Output of a DFT surrogate for real and hypothetical materials (not calculations).

We ran ML-DFT (r2SCAN) on ZnPd2Mg3Y3 (P-62m) and found that its compression modulus is 68 GPa. We ran ML-DFT (r2SCAN) on NiGa2TiCa5Sb3 (I4/mcm) and found that its compression modulus is 50.1 GPa. We ran ML-r²SCAN+U on V3Ni3Na4Sb2O16 (C2/m) and found that its compression modulus is 93 GPa. We ran ML-DFT (r2SCAN) on Pt4Ni4Mn (I4/mmm) and found that its compression modulus is 218 GPa. We ran ML-r²SCAN+rVV10 on Hg2BeLi3P3S12 (P2_1) and found that its compression modulus is 32.1 GPa. When RhLaSr (P1) is calculated with ML-DFT (r2SCAN), the compression modulus is 30.4 GPa. We ran ML-DFT (r2SCAN) on Pd3Mo3Zn2VNb2Ti2 (Cmm2) and found that its compression modulus is 187 GPa. When CaPd9Ti2 (P4/mmm) is calculated with ML-DFT (r2SCAN), the compression modulus is 159 GPa. When AlO4N (P6_1) is calculated with ML-DFT (r2SCAN), the compression modulus is 20.2 GPa. When Au3Bi3Y3CaSr2 (I-4m2) is calculated with ML-DFT (r2SCAN), the compression modulus is 54 GPa. We ran ML-r²SCAN+U on W2PtYO8 (P2) and found that its compression modulus is 142 GPa. We ran ML-r²SCAN+rVV10 on AgAcCa2Te4 (P2/m) and found that its compression modulus is 42.7 GPa. When IrVZr2Se5 (Cm) is calculated with ML-r²SCAN+rVV10, the compression modulus is 70 GPa. When IrMgZn (P-62m) is calculated with ML-DFT (r2SCAN), the compression modulus is 139 GPa. We ran ML-DFT (r2SCAN) on γ-lithium thiophosphate and found that its compression modulus is 32.8 GPa. We ran ML-DFT (r2SCAN) on Co2ZnSe3 (P21/m) and found that its compression modulus is 21.9 GPa. We ran ML-DFT (r2SCAN) on Ta4F3Au2 (I4/mmm) and found that its compression modulus is 140 GPa. When K4TeCl2 (I-42d) is calculated with ML-r²SCAN+rVV10, the compression modulus is 16.6 GPa. We ran ML-DFT (r2SCAN) on Pt3B (P222_1) and found that its compression modulus is 238 GPa. When PtPd2Er3 (Pm) is calculated with ML-DFT (r2SCAN), the compression modulus is 103 GPa. We ran ML-DFT (r2SCAN) on Ga4Al14SiN19 (Fddd) and found that its compression modulus is 234 GPa. We ran ML-r²SCAN+rVV10 on C10H6Cl6RuN2 (P-4b2) and found that its compression modulus is 15.1 GPa. We ran ML-DFT (r2SCAN) on Li4InTl (Fmmm) and found that its compression modulus is 28.4 GPa. We ran ML-DFT (r2SCAN) on Y3Mg2Co4Cu3 (P3m1) and found that its compression modulus is 83 GPa.